Estimates, from a fitted model

The ML-estimated melting point T_m of Br12DyGa3 is close to 467 kelvins. The ML-estimated melting point T_m of H10C18S4ClO6F3 is close to 524 kelvins. The ML-estimated melting point T_m of Br6Cs3Sm is close to 1020 kelvins.